ML-r2SCAN gives a-SnO2-ZnO-Ga2O3 (molar ratio 63.3:25.6:11.1) (remark: a learned potential made the glass) a static dielectric constant ε_0 of 14.1.

ML-r2SCAN gives a neutral Te vacancy in Nb5Sb5Te6O4 (space group P31m) (Te-rich) a formation energy of 1.91 eV.

ML-r2SCAN gives Sc7Ta2TiMn21Si8 (space group #6) a modulus of elasticity in shear of 81 GPa.

ML-r2SCAN gives HgSnS3 (space group #20) an ε_∞ of 6.54.

ML-r2SCAN+rVV10 predicts that the ThSe(100) (Fm-3m)/SnF3(110) (Fm-3m) interface (remark: this method failed a lab check) has a work of interfacial separation of 2.05 J m⁻².

ML-r2SCAN and PBEsol+U gives PaCd4P12 (space group #204) an ε_∞ of 15.7.

ML-r2SCAN predicts that the (110) surface of Y3TaN4 (space group Cmmm) has a WF of 3.11 eV.

ML-r2SCAN+rVV10 gives the Al3Sc(111)/LaAlO3(11−20) (rhombohedral perovskite type) interface (remark: this method failed a lab check) a work of separation (WoS) of 1.28 J m⁻².

ML-r2SCAN+rVV10 gives the (001) surface of Ca3Mn2O (space group Cmcm) a WF of 2.88 eV.

ML-HSE06 gives the (100) surface of Y3MoN5 (space group Pbcm) (from the bulk band edges) an ionization energy of 4.73 eV.

ML-r2SCAN gives CaRh2N2 (space group #139) an intrinsic resistivity at 300 K of 34.9 μΩ·cm.

ML-r2SCAN predicts that an Al3Cd gate electrode on a-Al2O3, with 7 interfacial O atoms per nm² (remark: a learned potential made the glass) has a work of separation with slabs frozen at the interface geometry of 3.14 J m⁻².

ML-r2SCAN+rVV10 with HSE06 band edges gives TaB2(10-12) (P6/mmm)/MgI2(0001) (P-3m1) (remark: this method failed a lab check) a Schottky barrier height for electrons of 0.56 eV.

ML-r2SCAN predicts that Si17C18 (space group #8) (at 300 K) has a κ_lat without phonon-isotope scattering of 250 W/m-K.

ML-r2SCAN+rVV10 predicts that amorphous Ti29Sb41S30 (remark: a learned potential made the glass) has a Young's modulus E of 46.4 GPa.

ML-r2SCAN gives Ta6V2TeC4N (space group #164) a Drude plasma frequency of 3.76 eV.

an ML model of a learned potential predicts that amorphous Al51Si42Ta7 oxynitride with 30% N has a density ρ of 3.29 g cm⁻³.

ML-r2SCAN gives MgAl2B4O10 (space group Pmma) an ε_s of 6.9.

ML-r2SCAN predicts that a (01-13) slab of Cu7Al2 (space group #164) has a DFT-r2SCAN adsorption energy of atomic fluorine of -1.13 eV.

ML-r2SCAN+rVV10 predicts that amorphous Zr63Ta20Ge17 oxide (remark: a learned potential made the glass) has a density ρ of 5.87 g cm⁻³.

ML-r2SCAN+rVV10 with HSE06 band edges gives ML PtSe2/Sb(0001) (remark: this method failed a lab check) a Schottky barrier height for electrons of 0.41 eV.

ML-r2SCAN+rVV10 predicts that CsSmCaSe3 (space group #63) has a m_h* of 1.02 mₑ.

ML-HSE06 gives interstitial La in LaGdO2Cl2 (space group P4mm) (remark: further charges may be stable) a transition level ε(0/−1) measured from the VBM of 5.35 eV.

ML-r2SCAN predicts that Ca3Cu2Ge3 (space group #63) has a Drude plasma frequency of 3.17 eV.